Machine-learning estimates, not calculations

| Crystal | Symmetry | System | Method | Result |
|---|---|---|---|---|
| germanium | - | Sn_Ge-Zn_Ge pair | ML-predicted HSE06 | binding energy (positive if they attract) (between neutral defects) 0.1 eV |
| monoclinic HfO2 | - | single W atom replacing Hf next to a single Na interstitial | estimated HSE06 | binding energy (positive if they attract) (W_Hf(+2) + Na_i(+1) → W_Hf–Na_i(+3)) -0.21 eV |
| monoclinic Ga2O3 | - | Br on O's site next to Se on O's site | ML-estimated HSE06 | binding energy for Br_O(+1) + Se_O(0) → Br_O–Se_O(+1) 0.09 eV |
| wurtzite GaN | P63mc | Hf_Ga-N_i complex | surrogate HSE06 | E_B (neutral) 2.07 eV |
| rock-salt MgO | - | N substituting for O paired with Sb on the Mg site | ML-estimated HSE06 | fixed-charge binding energy (q = -1) 0.72 eV |
| wurtzite AlN | P63mc | P on Al's site next to Sn on Al's site | surrogate HSE06 | binding energy (positive if they attract) (between neutral defects) 1.02 eV |
| β-Si3N4 | - | N vacancy as a nearest neighbour of the Sc_Si substitutional defect | ML-predicted HSE06 | binding energy (positive if they attract) (Sc_Si(-1) + v_N(+1) → Sc_Si–v_N(0)) 2.08 eV |
| α-Al2O3 | - | Be on Al's site next to a vacancy of O | ML-predicted HSE06 | binding energy (positive if they attract) (Be_Al(-1) + v_O(+2) → Be_Al–v_O(+1)) 2.01 eV |
| Hf0.5Zr0.5O2 in hafnia's polar orthorhombic form, with Hf and Zr in alternate (001) planes | - | Fe_Hf-La_Hf pair | ML-HSE06 | binding energy for E_F pinned at the conduction band's bottom -0.25 eV |
| cubic BN | - | Mo-on-B substitution paired with substitutional O on the N site at nearest-neighbour distance | estimated HSE06 | charge-conserving binding energy for Mo_B(-1) + O_N(-1) → Mo_B–O_N(-2) 3.14 eV |
| 4H-SiC | - | nearest-neighbor pair of Sr substituting for Si and an In_C substitution | surrogate HSE06 | pair binding energy for a Fermi level at the valence band's top 1.97 eV |
| zinc-blende CdTe | - | Cl atom occupying a Te site paired with an I_Te substitution | ML-estimated HSE06 | fixed-charge binding energy for Cl_Te(+1) + I_Te(+1) → Cl_Te–I_Te(+2) -0.13 eV |
| bixbyite Sc2O3 | - | In on Sc's site next to interstitial Mn | ML-HSE06 | binding energy (positive if they attract) (In_Sc(0) + Mn_i(0) → In_Sc–Mn_i(0)) 0.2 eV |
| monoclinic ZrO2 | - | Sc_Zr substitution next to zinc replacing a zirconium atom | ML-predicted HSE06 | charge-neutral pair binding energy 0.92 eV |
| wurtzite ZnO | - | S at a site normally held by O immediately neighbouring F at an interstitial site | ML-estimated HSE06 | stabilization energy of the pair in S_O(+2) + F_i(+1) → S_O–F_i(+3) 2.16 eV |
| ZB GaAs | - | complex of substitutional Lu on the Ga sublattice and O substituting for As | ML-HSE06 | binding energy associated with Lu_Ga(0) + O_As(+1) → Lu_Ga–O_As(+1) 0.88 eV |